Estimates, from a fitted model

# ML-estimated highest optical mode frequency [cm⁻¹]; ML-estimated linear thermal expansion coefficient [10⁻⁶/K]; ML-estimated polycrystalline Young's modulus [GPa]; ML-estimated Debye temperature [K]
AlAs0.3P0.7 is 444 3.8 119 474
Cr7GdO12 is 697 7.4 270 631
AgCsN2Pd is 915 20.3 43.1 178
H9MnSr is 2110 20.2 58 434
Ce2O7Ti2 is 725 10.7 194 479
Ni2.85Pt0.15O4 is 634 10.2 197 516
Gd0.9Eu0.1H3O3 is 3415 15.0 80 383